Estimates, from a fitted model

Columns: ML-estimated band gap [eV]; ML-estimated thermal conductivity [W m⁻¹ K⁻¹]; ML-estimated Debye temperature [K]; ML-estimated dielectric constant; ML-estimated formation energy [eV atom⁻¹]
Li2O6SiTe, 5.12 4.19 588 10.2 -2.19
Ca2SnS3.8Te0.2, 2.20 1.50 261 10.6 -1.56
technetium molybdenum oxide (Tc0.6Mo0.4O2), 0.41 12.7 572 23.7 -1.79
CsTbCd0.94Zn0.06Te3, 1.76 0.64 139 12.2 -1.22
gadolinium cerium magnesium phosphide (Gd0.04Ce0.96Mg3P3), 0.95 2.90 383 20.1 -1.06
Na2CdSnO0.2S3.8, 2.56 1.75 211 8.3 -0.95
sodium aluminum germanide (Na4Al4Ge19), 0.77 7.9 285 18.7 -0.09
KScGe0.1Se1.9O6, 5.11 1.75 313 8.7 -1.99
magnesium barium oxide (Mg0.94Ba0.06O), 6.90 10.1 780 11.3 -3.08
KEuSiTe4, 1.21 0.77 135 10.7 -0.98
Li3Ga3SiSe8, 3.01 1.71 244 8.9 -0.96
cesium thallium chloride (Cs2Tl2Cl6), 2.46 0.55 139 11.8 -1.52
magnesium nickel sulfide (MgNi3S4), 0.66 5.6 370 14.2 -0.70
LaCuHTe, 1.44 2.61 279 16.4 -0.95
LiLa3(ClO2)2, 5.55 2.58 328 16.5 -3.42
magnesium lead nitride (MgPbN2), 1.32 17.1 366 13.8 -0.11
CdMgSn2Te4, 0.65 0.58 175 37.8 -0.48
Ge0.28Ba0.72Se, 2.25 0.82 200 15.0 -1.74
Fe1.86Cu0.14O3, 2.18 9.1 557 22.2 -1.66
K2SnTa0.3Au1.7S4, 2.41 0.62 151 12.8 -0.80
Eu5CdGeI6O5, 1.94 1.06 179 9.7 -2.27
magnesium zinc selenide (Mg0.9Zn0.1Se), 3.95 2.25 334 14.5 -1.45
Rb2SiCu2S4, 3.04 0.90 243 8.3 -1.00
Ba2SiCuO5, 2.48 2.43 352 12.0 -2.76